melt-quenched amorphous Al–Si–B (48 at.% Al, 23 at.% Si and 29 at.% B) / ML-r²SCAN (remark: a learned potential made the glass) / formation energy 0.11 eV/atom
amorphous Si83B12Ir5 oxynitride with 69% N / ML-r2SCAN+rVV10 (remark: a learned potential made the glass) / formation energy -1.50 eV/atom
melt-quenched amorphous Si-Ta-O-N (cation ratio Si:Ta = 99:1, N/(N+O) = 0.76) / ML-r2SCAN+rVV10 (remark: a learned potential made the glass) / formation energy -1.45 eV/atom
melt-quenched amorphous La-Ta-O-N (cation ratio La:Ta = 70:30, N/(N+O) = 0.44) / ML-r2SCAN+rVV10 (remark: a learned potential made the glass) / formation energy -2.69 eV/atom
a-Ti–Y–P (51 at.% Ti, 25 at.% Y and 24 at.% P) / ML-r²SCAN (remark: a learned potential made the glass) / formation energy -0.60 eV/atom
melt-quenched amorphous Si0.67Ta0.33Ox / ML-r2SCAN+rVV10 (remark: a learned potential made the glass) / formation energy -2.97 eV/atom
amorphous Ga21As10Se69 / ML-r2SCAN+rVV10 (remark: a learned potential made the glass) / formation energy -0.28 eV/atom
amorphous Fe63B24Ti7W6 / ML-r²SCAN (remark: a learned potential made the glass) / formation energy 0.00 eV/atom
melt-quenched amorphous Ge–Te–S (15 at.% Ge, 70 at.% Te and 15 at.% S) / ML-r2SCAN+rVV10 (remark: a learned potential made the glass) / formation energy 0.03 eV/atom
melt-quenched amorphous Si0.56La0.31Zn0.13Ox / ML-r2SCAN+rVV10 (remark: a learned potential made the glass) / formation energy -3.13 eV/atom
melt-quenched amorphous Na0.45Si0.42Mg0.13Ox / ML-r2SCAN+rVV10 (remark: a learned potential made the glass) / formation energy -2.71 eV/atom
amorphous Pd38Ti37La25 oxide / ML-r2SCAN+rVV10 (remark: a learned potential made the glass) / formation energy -2.67 eV/atom
amorphous Si48Te48Ti4 oxide / ML-r2SCAN+rVV10 (remark: a learned potential made the glass) / formation energy -2.05 eV/atom
melt-quenched amorphous Sb–Te–S (28 at.% Sb, 65 at.% Te and 7 at.% S) / ML-r2SCAN+rVV10 (remark: a learned potential made the glass) / formation energy 0.01 eV/atom
a-Fe–In (81 at.% Fe and 19 at.% In) / ML-r²SCAN (remark: a learned potential made the glass) / formation energy 0.18 eV/atom
melt-quenched amorphous Hf-Sc-O-N (cation ratio Hf:Sc = 74:26, N/(N+O) = 0.12) / ML-r2SCAN+rVV10 (remark: a learned potential made the glass) / formation energy -3.50 eV/atom
amorphous B65Ba35 oxide / ML-r2SCAN+rVV10 (remark: a learned potential made the glass) / formation energy -2.87 eV/atom
melt-quenched amorphous Si7H3 (2.014 g/cc) / ML-r2SCAN+rVV10 (remark: a learned potential made the glass) / formation energy 0.21 eV/atom
melt-quenched amorphous Zr0.53Y0.24Nb0.11Mg0.12Ox / ML-r2SCAN+rVV10 (remark: a learned potential made the glass) / formation energy -3.56 eV/atom
melt-quenched amorphous Al0.7Nb0.24Ta0.06Ox / ML-r2SCAN+rVV10 (remark: a learned potential made the glass) / formation energy -3.11 eV/atom
amorphous Si48Zn27P25 oxide / ML-r2SCAN+rVV10 (remark: a learned potential made the glass) / formation energy -2.54 eV/atom
melt-quenched amorphous Ga–Zr–Te–Se (68 at.% Ga, 11 at.% Zr, 2 at.% Te and 19 at.% Se) / ML-r2SCAN+rVV10 (remark: a learned potential made the glass) / formation energy -0.22 eV/atom
melt-quenched amorphous Al–In–Te–Se (55 at.% Al, 18 at.% In, 16 at.% Te and 11 at.% Se) / ML-r2SCAN+rVV10 (remark: a learned potential made the glass) / formation energy -0.21 eV/atom
melt-quenched amorphous ZrAlOx (Zr:Al = 83:17) / ML-r2SCAN+rVV10 (remark: a learned potential made the glass) / formation energy -3.60 eV/atom